Y3PS2 [Immm, #71] / ML-DFT (r2SCAN) / bare plasma frequency ω_pl 5.4 eV
Hg3Sn3Cd2Sb2S5 [R-3, #148] / ML-r2SCAN+rVV10 / bare plasma frequency ω_pl 0.9 eV
V2Rh3Ti3 [Immm, #71] / ML-DFT (r2SCAN) / bare plasma frequency ω_pl 3.0 eV
GaHfSc2 [Cmcm, #63] / ML-DFT (r2SCAN) / bare plasma frequency ω_pl 2.4 eV